Estimates for ideal, clean interfaces

Q: What does ML-estimated r²SCAN+rVV10 give for rhombohedral Ti₅Al₂C₃ (0001) with a rhombohedral PdCoO₂ (0001) overlayer?
A: The work of separation is 7 J/m².

Q: What does ML-estimated r²SCAN+rVV10 give for cubic Nb₃Sn (110) with an orthorhombic V₃B₄ (001) overlayer?
A: The work of separation is 5.1 J/m².

Q: What does ML-estimated r²SCAN+rVV10 give for rhombohedral Pd₂₀Te₇ (112̄0) with a fcc Ni (100) overlayer?
A: The work of separation is 3.3 J/m².

Task: estimate the ML-estimated r²SCAN+rVV10 result for hexagonal WC (101̄0) with an orthorhombic RuB₂ (001) overlayer.
Answer: work of separation 3.8 J/m²